Estimated by a model fitted to DFT

{"formula": "Fm-3m AcH2(110)/C2/m Al2O3(100)", "xc": "surrogate r²SCAN+rVV10", "remark": "this method failed a lab check: work of separation", "work of separation [J/m²]": 0.8}
{"formula": "Al(111)/α-cristobalite-structured SiO2(101)", "xc": "surrogate r²SCAN+rVV10", "remark": "this method failed a lab check: a work of adhesion's change between two substrates", "work of separation [J/m²]": 0.3}
{"formula": "Pm-3m HoMg(100)/I4/mcm Mo2B(001)", "xc": "surrogate r²SCAN+rVV10", "work of separation [J/m²]": 3.7}
{"formula": "Fm-3m Ir(110)/Pm-3m ZrRh3(100)", "xc": "surrogate r²SCAN+rVV10", "work of separation [J/m²]": 5.3}
{"formula": "V(110)/Ca-ended CaSnO3(010)", "xc": "surrogate r²SCAN+rVV10", "remark": "this method failed a lab check: a work of adhesion's change between two substrates", "work of separation [J/m²]": 1.8}
{"formula": "P4/nmm TaMoN(001)/Fm-3m Al(110)", "xc": "surrogate r²SCAN+rVV10", "work of separation [J/m²]": 1.4}
{"formula": "P6_3mc InN(10-10)/I4_1/a CaMoO4(001)", "xc": "surrogate r²SCAN+rVV10", "work of separation [J/m²]": 0.8}
{"formula": "P6_3/mmc PtSn(10-10)/Fm-3m Co2FeSi(100)", "xc": "surrogate r²SCAN+rVV10", "work of separation [J/m²]": 2.5}